Neural-network predictions for known or invented materials (not calculations).

ML-r²SCAN+rVV10 run on PtTe/single-layer Bi2Se3 junction finished: unrelaxed work of separation = 0.3 J/m²